Estimated by a model fitted to DFT

When a calcium-on-hafnium substitution complexed with a magnesium-on-hafnium substitution in o-hafnium dioxide [Pca21] is calculated with ML-estimated HSE06, the pairing energy (energy cost of separating the pair) for Fermi level at the host's own trapped hole's level is 0.86 eV.

When La on Al's site next to Ta on Al's site in α-Al2O3 [R-3c] is calculated with ML-HSE06, the pairing energy (energy cost of separating the pair) for neutral pair from neutral constituents is 0.47 eV.